Compound & Space group & Case & Method & Remark & Result \\
\hline
Bi$_4$Ca$_8$KNO$_{20}$ & Cmce, #64 & at 300 K & ML-DFT (r2SCAN) & - & lattice thermal conductivity κ$_{pure}$ of isotopically pure material 1.72 W/m-K \\
AlSb (110) covered by Yb & - & - & ML-DFT (r2SCAN) & - & interfacial energy per unit area (γ$_{int}$) -1.80 J m-2 \\
Cu3Al7O12 & P-31m & - & ML-DFT (r2SCAN) & - & r2SCAN electronic dielectric constant 4.02 \\
a-B$_2$O$_3$-Al$_2$O$_3$-SiO$_2$ (molar ratio 54.8:19.1:26.1) & - & - & ML-r²SCAN with HSE06's shift & a learned potential made the glass; this method failed a lab check & predicted Tauc band gap 7.39 eV \\